Estimated by a model fitted to DFT

ML-estimated DFT (r2SCAN) gives diffusion of interstitial B in trigonal GeO₂ (P3₁21, no. 152) (α-quartz, q = 0) a migration barrier of 1.99 eV.
estimated hybrid DFT (HSE06) gives a substitutional S impurity at the N site next to a Li interstitial defect (S_N–Liᵢ) in gallium nitride (GaN) a binding energy (positive if they attract) (between neutral defects) of -0.42 eV.
surrogate hybrid DFT (HSE06) predicts that interstitial Ni next to interstitial O in cubic Y2O3 (Ia-3) (remark: shallow levels aren't counted) has a transition level above valence band (0/-1) of 2.66 eV.
ML-estimated hybrid DFT (HSE06) predicts that Se migration by the interstitial mechanism in Al2O3 (C2/m) (θ-phase, charge -2) has a migration barrier of 1.16 eV.